Every entry in this file is a machine-learned estimate of what the listed functional would return, not a calculated or measured result. Some random noise has been added.

Property: binding energy (neutral pair relative to its separate neutral parts, positive if bound); system: the W_B substitutional defect and interstitial B side by side in cubic BN; ML-estimated HSE06 value: about -0.04 eV.
With ML-estimated HSE06, the pair binding energy (neutral charge states, negative if unbound) for the C_Al substitutional defect and Cl substituting for N in adjacent positions in the AlN (P63mc) lattice is about 3.0 eV.
The ML-estimated HSE06 number for the neutral binding energy (referenced to the two isolated neutral defects, positive if pairing is favoured) of BeO containing a single Na interstitial and one Nb atom in place of a host Be atom as nearest neighbours is -0.3 eV.
Property: defect-defect binding energy; system: Bi on the Sc sublattice and the Sb-on-Sc substitution in adjacent positions in the bixbyite Sc2O3 lattice (remark: all defects neutral); ML-estimated HSE06 value: about 1.1 eV.
In the ML-estimated HSE06 description of a complex of As at a site normally held by S and one vanadium atom in place of a host Mo atom at nearest-neighbour separation in monolayer MoS2, the binding energy (cost of moving the two defects far apart, all species neutral) is 0.5 eV.
Here the binding energy for the Li_i defect in the first coordination shell of an interstitial Pd atom in Si2N2O (remark: all defects neutral) is given by ML-estimated HSE06 as 1.81 eV.
For Ca on the In sublattice as a nearest neighbour of the O_i defect in In0.5Ga0.5As, with In and Ga in alternate (001) planes (the real alloy is mostly random), ML-estimated HSE06 gives the binding energy (separated minus paired, all defects neutral) as about 1.2 eV.
ML-estimated HSE06 predicts the binding energy (cost of moving the two defects far apart, all species neutral) for the first-neighbour pair formed by an empty N lattice site and Bi occupying one N site in BN (F-43m) to be 2.7 eV.
ML-estimated HSE06 predicts the neutral complex binding energy for a defect pair in wurtzite GaN with the Mn_i defect next to the In-on-Ga substitution to be about 0.7 eV.
ML-estimated HSE06 puts the pair binding energy for an extra Au atom on the monolayer and the Li adatom side by side in monolayer MoTe2 (remark: all defects neutral) at 1.9 eV.
Entry for a complex of substitutional Ni on the Al site and substitutional Se on the O site at nearest-neighbour separation in Al2O3 (R-3c) (remark: all defects neutral): ML-estimated HSE06 defect-pair binding energy = 1.9 eV.
